Predictions of a model fitted to DFT for known or invented materials:

K4Na2BiP [P-6m2] | ML-HSE06 hybrid DFT | predicted band gap: 0.57 eV
Al0.37Ta0.23Ge0.23Sc0.17O1.845 glass | an ML model of a learned potential | density: 4.57 g/cm³
Ga2Sn2O5 [Cccm] | ML-r²SCAN+rVV10 | formation energy: -1.70 eV/atom
2L-Sb4S3Se3 | ML-r²SCAN+rVV10 (remark: this method failed a lab check) | work of separation: 0.306 J/m²
V3N(010) surface [P21] | ML-RPBE | adsorption energy of CO by RPBE: -2.41 eV
monolayer Bi2Te3 on Ir(100) | ML-r²SCAN+rVV10 | unrelaxed work of separation: 2.86 J/m²
K0.5Ag0.5SbO3/Ba0.5Sr0.5Sn0.75Ge0.25O3 heterojunction, strained to SrZrO3 (001) | an ML model of a dielectric-dependent hybrid + spin-orbit coupling (remark: this method failed a lab check) | electron barrier from the first layer into the second: 1.07 eV
silicon aluminum oxynitride glass (Al/(Si+Al) = 0.18, N/(N+O) = 0.31) | ML-r²SCAN+rVV10 (remark: a learned potential made the glass) | Young's modulus: 130 GPa
crystalline Mo3CrC4/a-HfO2 interface | ML-r2SCAN meta-GGA (remark: a learned potential made the glass; this method failed a lab check) | effective work function: 4.37 eV
Pb(111) on Al-ended Ti3AlC2(0001) (312 MAX structure) | ML-r²SCAN+rVV10 (remark: this method failed a lab check) | work of separation: 1.28 J/m²
TlBiS2(10-11)/hexagonal MoTe2(0001) heterointerface | ML-r²SCAN+rVV10 with HSE06 band edges | valence offset (film less substrate): 0.47 eV
C10H21ClN2O [P21] | ML-r2SCAN meta-GGA (remark: without LO-TO splitting) | highest zone-center phonon: 3310 cm-1